Machine-learning estimates, not calculations

- cubic BeSe (111)A on a tetragonal PtS (100) substrate: ML-r2SCAN+rVV10 W_sep 1.4 J m-2
- Fm-3m YSe(100) on I4/mmm Rb2CaH4(001): ML-r2SCAN+rVV10 (remark: this method failed a lab check: work of separation) W_sep 0.3 J m-2
- trigonal Tm2O2S (0001) on a hexagonal Si3N4 (0001) substrate: ML-r2SCAN+rVV10 W_sep 3.5 J m-2
- Pm-3m SrHg(110) on P63/mmc Ti2GaC(0001): ML-r2SCAN+rVV10 W_sep 2.3 J m-2
- P4/nmm InBi(001) on P4132 Mo3Al2C(100): ML-r2SCAN+rVV10 W_sep 1.9 J m-2
- Cmcm NaAlF4(010) on Pna21 ZnGeN2(100): ML-r2SCAN+rVV10 W_sep 0.5 J m-2
- Zn (0001) coating on C54-type TiSi2 (001): ML-r2SCAN+rVV10 (remark: this method has passed no lab check, and failed one on pairs that react) W_sep 1.9 J m-2
- W (110) coating on B-terminated YB2 (0001): ML-r2SCAN+rVV10 (remark: this method has passed no lab check, and failed one on pairs that react) W_sep 6.5 J m-2